Neural-network predictions for possibly hypothetical materials

orthorhombic Ga3AgMg2 (No. 25) by ML-DFT-r2SCAN => bare plasma frequency ωpl 7.57 eV
orthorhombic PdLa3Sb2 (No. 62) by ML-DFT-r2SCAN => bare plasma frequency ωpl 1.25 eV
cubic Ga8Au3Ba3 (No. 225) by ML-DFT-r2SCAN => bare plasma frequency ωpl 3.19 eV
orthorhombic Ga3Sc18Sr6Ge (No. 71) by ML-DFT-r2SCAN => bare plasma frequency ωpl 1.20 eV
tetragonal SnGa5Ag4 (No. 129) by ML-DFT-r2SCAN => bare plasma frequency ωpl 7.25 eV
orthorhombic CuIn18Al3Ti3Ta9 (No. 38) by ML-DFT-r2SCAN => bare plasma frequency ωpl 2.43 eV
tetragonal SnW6Y (No. 123) by ML-DFT-r2SCAN => bare plasma frequency ωpl 3.71 eV
orthorhombic MnWSc (No. 74) by ML-DFT-r2SCAN => bare plasma frequency ωpl 2.96 eV
trigonal Ga2Zn2MgLa (No. 164) by ML-DFT-r2SCAN => bare plasma frequency ωpl 4.64 eV
orthorhombic IrPdTe3 (No. 36) by ML-DFT-r2SCAN => bare plasma frequency ωpl 3.13 eV
Ca2Zn3Al (Cm) by ML-DFT-r2SCAN => bare plasma frequency ωpl 4.13 eV
Y4CuIr3Ru15 (I4/mmm) by ML-r2SCAN+rVV10 => bare plasma frequency ωpl 3.42 eV
tetragonal Ga27Al9Sc3Mg9Ba4 (No. 123) by ML-DFT-r2SCAN => bare plasma frequency ωpl 4.21 eV
monoclinic Nb2Se5 (No. 11) by ML-r2SCAN+rVV10 => bare plasma frequency ωpl 1.49 eV
orthorhombic Ni2Co2Sc2LaCa (No. 55) by ML-DFT-r2SCAN => bare plasma frequency ωpl 2.10 eV
hexagonal Al3GaY3Si2 (No. 189) by ML-DFT-r2SCAN => bare plasma frequency ωpl 3.45 eV